ML-r2SCAN, quasi-harmonic to first order gives intermetallic La₅ScIn₃Au₆ in C2/m, no. 12 a r2SCAN-calculated average linear thermal expansivity at T = 300 K of 13.2 ppm/°C.
ML-r²SCAN predicts that intermetallic NbW₇ in Im-3m, no. 229 has an average linear thermal expansion coefficient at 300 K of 4.5 ppm/°C.
ML-r2SCAN+rVV10 predicts that gallium indium antimonide (GaIn₃Sb₄) in P-43m, no. 215 has an average linear thermal expansion coefficient at 300 K of 5.9 ppm/°C.
ML-r²SCAN gives SnGe₇P₁₆ in Pm, no. 6 an average linear thermal expansion coefficient at 300 K of 8.7 ppm/°C.
ML-r²SCAN gives Ba2(OH)2BrCl in P3m1 an average linear thermal expansion coefficient at 300 K of 19.7 ppm/°C.
ML-r²SCAN gives U₃SiC in Cmcm, no. 63 an average linear thermal expansion coefficient at 300 K of 7.8 ppm/°C.
ML-r²SCAN gives iron aluminum silicide (Fe₂Al₂Si₃) in Im-3m, no. 229 an average linear thermal expansion coefficient at 300 K of 9.9 ppm/°C.
ML-r2SCAN, quasi-harmonic to first order predicts that molybdenum dinitride in P6₃/mmc, no. 194 has a r2SCAN-calculated average linear thermal expansivity at T = 300 K of 3.2 ppm/°C.
ML-r²SCAN gives PtZn3 in P63/mmc an average linear thermal expansion coefficient at 300 K of 16.2 ppm/°C.
ML-r2SCAN, quasi-harmonic to first order gives AcV3Pd8 in P-1 a r2SCAN-calculated average linear thermal expansivity at T = 300 K of 12.7 ppm/°C.
ML-r2SCAN, quasi-harmonic to first order gives intermetallic MnCoPt in I4mm, no. 107 a r2SCAN-calculated average linear thermal expansivity at T = 300 K of 11.1 ppm/°C.
ML-r2SCAN, quasi-harmonic to first order predicts that niobium vanadium gallium oxide (NbVGa₂O₈) in P3, no. 143 has a r2SCAN-calculated average linear thermal expansivity at T = 300 K of 7.2 ppm/°C.
ML-r2SCAN, quasi-harmonic to first order predicts that BeCuSiHgP₃ in P2/m, no. 10 has a r2SCAN-calculated average linear thermal expansivity at T = 300 K of 9.3 ppm/°C.
ML-r2SCAN, quasi-harmonic to first order gives MgTa2O6 in Pbcn a r2SCAN-calculated average linear thermal expansivity at T = 300 K of 5.7 ppm/°C.
ML-r2SCAN+U gives vanadium tungsten oxide (VWO₅) in P2₁2₁2₁, no. 19 an average linear thermal expansion coefficient at 300 K of 7.4 ppm/°C.
ML-r2SCAN, quasi-harmonic to first order gives Y3Al5O12 in Ia-3d a r2SCAN-calculated average linear thermal expansivity at T = 300 K of 6.5 ppm/°C.
ML-r2SCAN, quasi-harmonic to first order predicts that lutetium scandium oxide (Lu₃ScO₆) in I-4m2, no. 119 has a r2SCAN-calculated average linear thermal expansivity at T = 300 K of 6.0 ppm/°C.
ML-r²SCAN gives NiO2 in P42/mnm an average linear thermal expansion coefficient at 300 K of 6.0 ppm/°C.
ML-r²SCAN predicts that intermetallic La₂MgCu in R-3m, no. 166 has an average linear thermal expansion coefficient at 300 K of 13.9 ppm/°C.
ML-r2SCAN+rVV10 predicts that calcium tin sulfide (Ca₂SnS₄) in I-42m, no. 121 has an average linear thermal expansion coefficient at 300 K of 10.5 ppm/°C.
ML-r2SCAN, quasi-harmonic to first order predicts that intermetallic MnMg₂ in Immm, no. 71 has a r2SCAN-calculated average linear thermal expansivity at T = 300 K of 18.9 ppm/°C.
ML-r2SCAN, quasi-harmonic to first order predicts that iron ruthenium gallium carbide (Fe₂RuGaC) in P4/mmm, no. 123 has a r2SCAN-calculated average linear thermal expansivity at T = 300 K of 9.5 ppm/°C.
ML-r²SCAN gives intermetallic ZrV₂Ga₂ in I4/mmm, no. 139 an average linear thermal expansion coefficient at 300 K of 9.1 ppm/°C.
ML-r²SCAN predicts that titanium boride (Ti₂B) in Pm-3m, no. 221 has an average linear thermal expansion coefficient at 300 K of 6.2 ppm/°C.
ML-r²SCAN predicts that Sr₃As₂O in Pbam, no. 55 has an average linear thermal expansion coefficient at 300 K of 14.2 ppm/°C.
ML-r²SCAN predicts that rubidium protactinium oxide (RbPa₃O₈) in P-3m1, no. 164 has an average linear thermal expansion coefficient at 300 K of 9.8 ppm/°C.
ML-r2SCAN, quasi-harmonic to first order predicts that CaPtGa2O5 in P2/m has a r2SCAN-calculated average linear thermal expansivity at T = 300 K of 6.4 ppm/°C.
ML-r2SCAN, quasi-harmonic to first order predicts that sodium yttrium molybdenum selenide (Na₂Y₄Mo₁₅Se₂₅) in R3m, no. 160 has a r2SCAN-calculated average linear thermal expansivity at T = 300 K of 11.1 ppm/°C.
ML-r2SCAN, quasi-harmonic to first order predicts that CsLi₆IrW₃O₁₅ in P-1, no. 2 has a r2SCAN-calculated average linear thermal expansivity at T = 300 K of 16.6 ppm/°C.
ML-r2SCAN, quasi-harmonic to first order gives intermetallic TaNiGa in F-43m, no. 216 a r2SCAN-calculated average linear thermal expansivity at T = 300 K of 6.8 ppm/°C.
ML-r²SCAN predicts that MgRh in I41/amd has an average linear thermal expansion coefficient at 300 K of 11.6 ppm/°C.
ML-r2SCAN, quasi-harmonic to first order predicts that hafnium zirconium tantalum nitride (HfZrTa₂N₄) in I4/m, no. 87 has a r2SCAN-calculated average linear thermal expansivity at T = 300 K of 6.1 ppm/°C.